Calculated results with some random noise added

When diffusion of the Ge_Ta-Va_Ta complex in cubic tantalum carbide (TaC) (#225) (rock-salt) is calculated with approximate DFT (r2SCAN) (remark: The lowest form has the vacancy as far from the guest as the definition allows, so they may repel, and be kept together only by the definition), the migration barrier (in all three dimensions) is 4.78 eV. When Zr on Si's site next to interstitial Cu in α-quartz SiO2 (P3221) is calculated with approximate hybrid DFT (HSE06), the binding energy (positive if they attract) (Zr_Si(0) + Cu_i(+2) → Zr_Si–Cu_i(+2)) is 0.58 eV. We ran approximate hybrid DFT (HSE06) on a F-for-O substitution paired with a W-for-Hf substitution in monoclinic ordered Hf0.5Zr0.5O2 (#7) (an ordered alloy) and found that its transition level below conduction band (0/-1) is 1.12 eV. We ran approximate hybrid DFT (HSE06) on a Zn-for-Al substitution paired with a vacant O site in corundum (alumina) and found that its binding energy (positive if they attract) (Zn_Al(-1) + v_O(0) → Zn_Al–v_O(-1)) is 1.28 eV. We ran approximate hybrid DFT (HSE06) on a Ga-for-Zn substitution paired with a vacant Zn site in wurtzite zinc oxide and found that its transition level above valence band (0/-1) is 1.09 eV. When La migration by the interstitial mechanism in BN (F-43m) (zinc-blende, charge +3) is calculated with approximate DFT (r2SCAN) (remark: In r2SCAN a form with the displaced host atom further from the guest, or the host further rearranged, lies up to 1.0 eV below the lowest compact form), the migration barrier (in all three dimensions) is 3.8 eV. When a Cl-for-O substitution paired with an Y-for-Zr substitution in monoclinic zirconia is calculated with approximate hybrid DFT (HSE06) (remark: the host may rearrange around Cl_O–Y_Zr(+2)), the transition level below conduction band (+2/0) is 4.75 eV. When a Be-for-Ga substitution paired with a Ca-for-Ga substitution in hexagonal gallium nitride is calculated with approximate hybrid DFT (HSE06), the transition level above valence band (0/-1) is 0.96 eV.